Surrogate-model predictions

I4/mcm W2B(001) on Fm-3m Co2FeSi(100)
functional: ML-predicted r²SCAN+rVV10
work of separation W_sep: 6.37 J/m2

cubic ZrIr3(100) deposited on hexagonal Nb2GaC(0001)
functional: ML-predicted r²SCAN+rVV10
work of separation W_sep: 6.64 J/m2

In(101) on an Y2Si2O7(110) substrate
functional: ML-predicted r²SCAN+rVV10
remark: this method failed a lab check: a work of adhesion's change between two substrates
work of separation W_sep: 0.53 J/m2

cubic LaZn(110) deposited on fluorite-type NiSi2(111)
functional: ML-predicted r²SCAN+rVV10
work of separation W_sep: 2.61 J/m2

P4/mbm RbAlF4(100) on R-3m MgCN2(01-12)
functional: ML-predicted r²SCAN+rVV10
work of separation W_sep: 0.7 J/m2

cubic CdS(110) deposited on tetragonal AlInAs2(112) [zincblende (110)]
functional: ML-predicted r²SCAN+rVV10
work of separation W_sep: 1.42 J/m2

hexagonal LiO(0001) deposited on rhombohedral MoS2(0001)
functional: ML-predicted r²SCAN+rVV10
work of separation W_sep: 0.45 J/m2

trigonal BaZnO2(10-10) deposited on rhombohedral CuInO2(01-12)
functional: ML-predicted r²SCAN+rVV10
work of separation W_sep: 1.6 J/m2

I4/mmm Y2BiO2(001) on P-31m SrSb2O6(10-12)
functional: ML-predicted r²SCAN+rVV10
remark: this method failed a lab check: work of separation
work of separation W_sep: 3.44 J/m2

hexagonal Ru2B3(10-11) deposited on orthorhombic Hf3AlN(001)
functional: ML-predicted r²SCAN+rVV10
work of separation W_sep: 4.53 J/m2

hexagonal Ni3N(10-11) deposited on hexagonal Ru(10-11)
functional: ML-predicted r²SCAN+rVV10
work of separation W_sep: 4.52 J/m2

CsCl-type TlCl(110) deposited on monoclinic LaTaO4(001)
functional: ML-predicted r²SCAN+rVV10
work of separation W_sep: 0.95 J/m2